Estimates for ideal, clean interfaces

| Compound | Functional | Remark | Work of separation W_sep [J m⁻²] |
|---|---|---|---|
| rhombohedral CsGeI3 (11-20) deposited on cubic TiCoSb (110) | ML-r²SCAN+rVV10 | - | 1.32 |
| tetragonal MoO2 (100) deposited on cubic YH2 (111) | ML-r²SCAN+rVV10 | - | 2.13 |
| cubic LaSe (100) deposited on rhombohedral KErTe2 (11-20) | ML-r²SCAN+rVV10 | this method failed a lab check: work of separation | 0.74 |
| Pm-3m LaPb3(111) on Fm-3m SnF3(111) | ML-r²SCAN+rVV10 | this method failed a lab check: work of separation | 0.68 |
| hexagonal Sr (0001) deposited on L12 HfIr3 (111) | ML-r²SCAN+rVV10 | - | 2.52 |
| orthorhombic FeAl3Si2 (001) deposited on hexagonal BaAg5 (10-10) | ML-r²SCAN+rVV10 | - | 2.37 |
| Ta(110) on SrMoO4(112) (scheelite structure) | ML-r²SCAN+rVV10 | this method failed a lab check: a work of adhesion's change between two substrates | 1.9 |
| Pm-3m MgAg(110) on Pnma Sr2Ge(100) | ML-r²SCAN+rVV10 | this method failed a lab check: work of separation | 0.97 |
| P4/nmm BiOI(001) on I-42m Cu2CdGeTe4(001) | ML-r²SCAN+rVV10 | - | 0.21 |
| δ-ZnCl2 (010) deposited on cubic GaP (110) | ML-r²SCAN+rVV10 | - | 0.59 |
| rhombohedral LaAlO3 (11-20) deposited on cubic Y2O3 (110) | ML-r²SCAN+rVV10 | - | 1.8 |
| Fm-3m Au(111) on R-3m Pt2Te3(0001) | ML-r²SCAN+rVV10 | - | 1.04 |
| orthorhombic Cu2SnTe3 (010) deposited on tetragonal Bi2O2Te (103) | ML-r²SCAN+rVV10 | this method failed a lab check: work of separation | 0.43 |
| rock-salt LiF (100) deposited on cubic CsCl (110) | ML-r²SCAN+rVV10 | - | 0.27 |
| monoclinic Nb6C5 (11-1) deposited on cubic ZrO2 (111) | ML-r²SCAN+rVV10 | this method failed a lab check: work of separation | 1.92 |
| tetragonal V3B2 (100) deposited on monoclinic TaSb2 (20-1) | ML-r²SCAN+rVV10 | - | 3.04 |